Q: What does ML-DFT-r2SCAN give for NbPt5Ag2 [I4/mmm]?
A: The cohesive energy with SOC is 5.13 eV atom⁻¹.